Machine-learning estimates, not calculations

ML-predicted HSE06 run on zinc-blende GaAs in F-43m, Ba on Ga's site next to Zr on Ga's site (remark: shallow levels aren't counted) finished: thermodynamic charge transition level (+2/+1) from the valence band = 0.01 eV
estimated HSE06 run on 3C-SiC, C vacancy paired with interstitial K finished: stabilization energy of the pair in v_C(+2) + K_i(+1) → v_C–K_i(+3) = -0.28 eV
estimated r2SCAN run on GeO2, +2 state of Bi on interstitial sites, rutile finished: migration barrier = 1.45 eV
surrogate HSE06 run on anatase TiO2, Sr-on-Ti substitution and a single B atom replacing Ti side by side finished: binding energy (attraction positive) for B_Ti(0) + Sr_Ti(0) → B_Ti–Sr_Ti(0) = 1.57 eV
ML-estimated HSE06 run on polar orthorhombic HfO2, complex of Ag replacing a Hf atom and interstitial F finished: reaction energy gain for Ag_Hf(0) + F_i(0) → Ag_Hf–F_i(0) = 1.26 eV
ML-estimated HSE06 run on bixbyite In2O3, S at a site normally held by O paired with an interstitial O atom at nearest-neighbour distance finished: binding energy (positive if they attract) (S_O(+2) + O_i(0) → S_O–O_i(+2)) = 1.98 eV
ML-HSE06 run on α-Al2O3, Cl_i interstitial beside magnesium in place of one aluminum atom (remark: shallow levels aren't counted) finished: thermodynamic 0/-1 level above the valence band = 3.71 eV
surrogate HSE06 run on wurtzite GaN in P63mc, manganese in place of one gallium atom next to interstitial iron finished: binding energy evaluated at mid-gap = 1.26 eV
ML-estimated HSE06 run on hexagonal La2O3 in P-3m1, complex of N in place of one O atom and substitutional Re on the La sublattice finished: charge-conserving binding energy for N_O(-1) + Re_La(0) → N_O–Re_La(-1) = 0.8 eV
ML-predicted HSE06 run on zinc-blende InP, As_In substitutional defect with Ag occupying one In site as its nearest neighbour finished: energy gain upon Ag_In(-2) + As_In(+1) → Ag_In–As_In(-1) = 0.69 eV
surrogate HSE06 run on rock-salt MgO, beryllium atom occupying a magnesium site next to fluorine at an oxygen site (remark: shallow levels aren't counted) finished: position of the 0/-1 level above the VBM = 6.42 eV
ML-estimated HSE06 run on HfZrO4 in Pc, nearest-neighbour configuration of the Sc_Hf substitutional defect and substitutional Ga on the Hf site, an ordered alloy finished: fixed-charge binding energy for Ga_Hf(-1) + Sc_Hf(-1) → Ga_Hf–Sc_Hf(-2) = -0.09 eV
surrogate HSE06 run on InGaZnO4 in P2/m, extra Na atom between lattice sites next to a vacancy on the O sublattice, an ordered alloy finished: pair binding energy for a Fermi level at the valence band's top = -0.52 eV
ML-r2SCAN run on zinc-blende ZnS, mobile interstitial Sc, q = +1 finished: migration barrier = 1.13 eV
ML-predicted HSE06 run on wurtzite ZnO in P63mc, interstitial Zn beside a V_O vacancy finished: binding energy (positive if they attract) (v_O(0) + Zn_i(+2) → v_O–Zn_i(+2)) = 0.85 eV
ML-predicted HSE06 run on zinc-blende SiGe, In substituting for Ge directly beside one F atom in an interstitial position, an ordered alloy finished: binding energy evaluated at the conduction band's bottom = -0.23 eV
surrogate HSE06 run on Cu2O in Pn-3m, Cl replacing an O atom paired with interstitial Mn (remark: shallow levels aren't counted) finished: ε(+1/0) measured down from the conduction band edge = 0.73 eV
ML-estimated HSE06 run on beta-Si3N4, In_Si-H_i pair (remark: shallow levels aren't counted) finished: 0/-2 ionization level above the VBM = 4 eV
surrogate HSE06 run on monoclinic ZrO2 in P21/c, Y on the Zr sublattice next to interstitial C finished: binding energy of the pair in charge state -3 = -0.2 eV
ML-HSE06 run on monoclinic Ga2O3, complex of the In_Ga substitutional defect and one Zn atom in place of a host Ga atom at nearest-neighbour separation (remark: shallow levels aren't counted) finished: ε(0/-1) referenced to the valence band edge = 0.98 eV
ML-estimated HSE06 run on zinc-blende ZnSe in F-43m, nearest-neighbor pair of C substituting for Se and an As_Se substitution finished: binding energy (positive if they attract) (Fermi level at mid-gap) = -0.15 eV
ML-predicted HSE06 run on bulk hexagonal BN, C_B-Ta_B complex (remark: shallow levels aren't counted) finished: E_C − ε(0/-1) = 1.06 eV
ML-HSE06 run on hafnon, HfSiO4, N at an interstitial site in the first coordination shell of Na on the Si sublattice finished: binding energy (positive if they attract) (Na_Si(-3) + N_i(-1) → Na_Si–N_i(-4)) = -0.89 eV
surrogate HSE06 run on orthorhombic Si2N2O, interstitial Cu next to interstitial H finished: binding energy (positive if they attract) (Cu_i(+1) + H_i(-1) → Cu_i–H_i(0)) = 1.81 eV
ML-estimated HSE06 run on diamond cubic Si, Ag on the Si sublattice directly beside S on the Si sublattice finished: binding energy evaluated at the conduction band's bottom = 2.25 eV
ML-predicted HSE06 run on α-quartz SiO2 in P3221, Zn on the Si site beside a Ba atom occupying a Si site (remark: shallow levels aren't counted) finished: position of the -1/-2 level above the VBM = 3.38 eV